Machine-learning estimates, not calculations

We ran estimated HSE06 on B on Al's site next to Ga on N's site in wurtzite AlN and found that its charge-conserving binding energy for B_Al(0) + Ga_N(+2) → B_Al–Ga_N(+2) is 2.29 eV.